{"formula": "Ca11Ta2Ge8", "sg": "I4/mmm", "xc": "ML-DFT-r2SCAN", "universal anisotropy index A^U": 0.250}